| Crystal | Symmetry | Theory | Electron DOS mass m_de [mₑ] |
|---|---|---|---|
| Gd2Li2K4Cl3F9 | Fm-3m | ML-r2SCAN+rVV10 | 33 |
| ordered Li2TaAgSe3.5S0.5 | P-42m | ML-DFT-r2SCAN | 2.9 |
| C4H10Cl2NOP | P2_1/c | ML-r2SCAN+rVV10 | 8.5 |
| PuCsH2Br8 | P-1 | ML-r2SCAN+rVV10 | 11.9 |
| Lu2MgVO6 | P-1 | ML-r2SCAN+U | 7.0 |
| CuBaAs2O7 | P2_1/c | ML-DFT-r2SCAN | 15.4 |
| V3Nb5P2Cl20O10 | P1 | ML-DFT-r2SCAN | 12.1 |
| C5Tl13N3O4S | P-1 | ML-r2SCAN+rVV10 | 0.67 |